## cubic In16Ca8O31S [P2_13, No. 198]
ML-r2SCAN+U results
static dielectric constant: 11.6

## cubic SnRu2Mg [Fm-3m, No. 225]
ML-r2SCAN results
compression modulus: 176 GPa

## InGaP (25% In)–AlP heterointerface (substrate: GaAs(110))
ML-HSE06+SOC results
remark: this method failed a lab check
conduction band step from In0.25Ga0.75P to AlP: -0.38 eV

## trigonal Li6C5As2 [P-3m1, No. 164], (0001) surface plane
ML-r2SCAN+rVV10 results
WF: 3.03 eV

## monoclinic ZnCo2SiS4 [P2_1, No. 4], N_S
ML-r2SCAN with HSE06 band edges results
remark: further charges may be stable
(0/−) acceptor level above the valence band: 0.51 eV

## hexagonal Re [P6_3/mmc, No. 194], (0001) surface plane
ML-r2SCAN+rVV10 results
WF: 5.04 eV

## rhombohedral BiTe3 [R-3m, No. 166]
ML-HSE06 results
predicted band gap Eg: 0.00 eV

## monoclinic BiZnSr2P [P2_1/m, No. 11], H_i
ML-r2SCAN+rVV10 with HSE06 band edges results
remark: further charges may be stable
(0/−) acceptor level above the valence band: 0.12 eV

## Hg3BeS4 [I-42m], Be migration by the interstitial mechanism, charge: 2, path: the easiest
ML-HSE06 on a learned potential's paths results
activation barrier for hopping: 0.90 eV

## LaSe (100)/LaGaO3 (001) interface
ML-r2SCAN+rVV10 results
remark: this method failed a lab check
work of interfacial separation: 1.43 J/m^2

## monoclinic YSbSe3 [P2_1/m, No. 11], Zr_Sb
ML-r2SCAN+rVV10 with HSE06 band edges results
remark: further charges may be stable
(+/0) donor level above the valence band: 1.14 eV

## InSbO4 [P21/c], (010) surface
ML-r2SCAN results
surface energy: 1.26 J/m^2

## tetragonal Gd4CeN5 [I4/m, No. 87], (231) surface plane
an ML model of the study of adsorption in HSE06+D4 (starting from r2SCAN+rVV10's structures) results
HSE06-D4 Ead of C: 2.94 eV

## ScPtSb (110) with a hexagonal NbN (10-10) overlayer
ML-r2SCAN+rVV10 with HSE06 band edges results
remark: this method failed a lab check
n-type barrier height: 0.77 eV

## PbTi8O16 [P2/c]
ML-r2SCAN+U results
modulus of elasticity in shear: 58 GPa

## monoclinic SnLaF7 [P2_1/c, No. 14]
ML-HSE06 results
predicted band gap Eg: 7.89 eV

## InAsP (62.5% P)–In0.1875Al0.0625Ga0.75Sb heterointerface (substrate: GaSb(110))
ML-HSE06+SOC results
remark: this method failed a lab check
valence band step from In0.1875Al0.0625Ga0.75Sb to InAs0.375P0.625: -0.81 eV

## amorphous S55As12Sb4Ag29
ML-r2SCAN+rVV10 results
remark: a learned potential made the glass
Young's modulus E: 31.1 GPa

## monoclinic MoRuPdO6 [P2/m, No. 10], (320) surface plane
ML-r2SCAN results
surface energy: 0.80 J/m^2

## Zn3BeSe4 [I-42m], Sn on Se's site, in the growth that favours it most
ML-r2SCAN with HSE06 band edges results
remark: further charges may be stable
formation energy (EF = Eg/2): 2.62 eV

## F-43m HfPdSn(100) on R3m BaTiO3(11-20)
ML-r2SCAN+rVV10 results
remark: this method failed a lab check
work of interfacial separation: 1.50 J/m^2

## Cr (110) on a ScPO4 (100) (zircon structure) substrate
ML-r2SCAN+rVV10 with HSE06 band edges results
n-type barrier height: 1.98 eV

## tetragonal TlHCl2 [I4/mcm, No. 140], (001) surface plane
ML-r2SCAN results
surface energy: 0.10 J/m^2

## melt-quenched amorphous As49S6Sb23Se22
ML-HSE06 results
remark: a learned potential made the glass
predicted bandgap energy with band tails omitted: 1.61 eV